Machine-learning estimates, not calculations

formula & method & remark & result \\
\hline
Pm-3m NdZn(110) on I4/m Nb5Se4(110) & surrogate r2SCAN+rVV10 & - & separation work 1.6 J/m² \\
cubic CoSi(100) on a cubic Fe$_{4}$N(100) substrate & surrogate r2SCAN+rVV10 & - & separation work 4.2 J/m² \\
cubic Ba$_{3}$SnO(110) on a perovskite NdRhO$_{3}$(100) substrate & surrogate r2SCAN+rVV10 & this method failed a lab check: work of separation & separation work 2 J/m² \\
TiSi$_{2}$(010) [Cmcm] on a cubic Nb$_{3}$Ge(100) substrate & surrogate r2SCAN+rVV10 & - & separation work 4.1 J/m² \\
Fm-3m KCl(100) on Fm-3m CoO(100) & surrogate r2SCAN+rVV10 & - & separation work 0.5 J/m² \\
Sb(0001) on ReO3(110) (rhenium trioxide structure) & surrogate r2SCAN+rVV10 & this method has passed no lab check, and failed one on pairs that react & ideal work of separation (W$_{sep}$) 0.3 J/m² \\
Fddd TiSi2(010) on I222 Ag2BaSnSe4(010) & surrogate r2SCAN+rVV10 & this method failed a lab check: work of separation & separation work 1.2 J/m² \\
hexagonal BaAg$_{5}$(11$\bar{2}$1) on a body-centered tetragonal In(110) substrate & surrogate r2SCAN+rVV10 & - & separation work 1.5 J/m² \\
P63/mmc Re(10-10) on Fm-3m Ag(110) & surrogate r2SCAN+rVV10 & - & separation work 3 J/m² \\
tetragonal CoPt(101) on an orthorhombic ZrTe$_{5}$(010) substrate & surrogate r2SCAN+rVV10 & - & separation work 0.9 J/m² \\
CuPd(110)/Si$_{2}$N$_{2}$O(010) interface & surrogate r2SCAN+rVV10 & this method failed its lab check & ideal work of separation (W$_{sep}$) 2 J/m² \\
Fm-3m Ir(110) on Pnma Ni2Ge(100) & surrogate r2SCAN+rVV10 & - & separation work 4.7 J/m² \\